a-SiO₂ with a Zr₃Ru overlayer / ML-r2SCAN (remark: a learned potential made the glass; this method failed a lab check) / EWF 3.60 eV